Surrogate-model predictions for known or invented materials:

[ML-DFT-r2SCAN] ZrRh12In3 (space group #123): visible light transmittance of a 10 nm film = 18.5 %
[ML-DFT-r2SCAN] La3Pd2Ag3 (space group #63): visible light transmittance of a 10 nm film = 36.7 %
[ML-DFT-r2SCAN] Zr3Cu3Mg2 (space group P63/mcm): visible light transmittance of a 10 nm film = 22.1 %
[ML-DFT-r2SCAN] Zr2CuSb (space group P42/mnm): visible light transmittance of a 10 nm film = 27.9 %
[ML-DFT-r2SCAN] Zr2CaCu2 (space group P4/mbm): visible light transmittance of a 10 nm film = 31.3 %
[ML-DFT-r2SCAN] BaNi7Ag4N4 (space group #65): visible light transmittance of a 10 nm film = 36.5 %
[ML-DFT-r2SCAN] HfZrPt2Si2In2 (space group P-4m2): visible light transmittance of a 10 nm film = 21.2 %
[ML-DFT-r2SCAN] Hf2Sc2Ga3Co (space group #189): visible light transmittance of a 10 nm film = 24.6 %
[ML-DFT-r2SCAN] Sc3Mg12Al (space group #12): visible light transmittance of a 10 nm film = 23.0 %
[ML-DFT-r2SCAN] Ba2AlPt4In3 (space group P-4m2): visible light transmittance of a 10 nm film = 37.0 %
[ML-DFT-r2SCAN] PuSi3 (space group #221): visible light transmittance of a 10 nm film = 12.6 %
[ML-DFT-r2SCAN] Na2Ir3O9 (space group #107): visible light transmittance of a 10 nm film = 73.2 %
[ML-DFT-r2SCAN] PdAg3Sn2 (space group #26): visible light transmittance of a 10 nm film = 23.7 %
[ML-r²SCAN+rVV10] As16Rh3 (space group #166): visible light transmittance of a 10 nm film = 19.1 %
[ML-DFT-r2SCAN] Zr3Hf2O (space group #12): visible light transmittance of a 10 nm film = 21.9 %
[ML-DFT-r2SCAN] Ti3AsP3Pd (space group #156): visible light transmittance of a 10 nm film = 25.1 %
[ML-DFT-r2SCAN] SrIrP2 (space group Imm2): visible light transmittance of a 10 nm film = 38.7 %
[ML-DFT-r2SCAN] ScNiPtBe (space group #216): visible light transmittance of a 10 nm film = 38.1 %
[ML-DFT-r2SCAN] Ce5Ru2B6 (space group #166): visible light transmittance of a 10 nm film = 18.1 %
[ML-r²SCAN+rVV10] NiFe3Te8 (space group R-3m): visible light transmittance of a 10 nm film = 32.6 %
[ML-DFT-r2SCAN] Ir5Si2 (space group #15): visible light transmittance of a 10 nm film = 16.0 %
[ML-DFT-r2SCAN] Pd8PuTe2 (space group #12): visible light transmittance of a 10 nm film = 25.6 %
[ML-DFT-r2SCAN] Hf3Be2AlV24Mo6 (space group I-4): visible light transmittance of a 10 nm film = 15.2 %
[ML-DFT-r2SCAN] Ni3Bi2Sn (space group #36): visible light transmittance of a 10 nm film = 25.4 %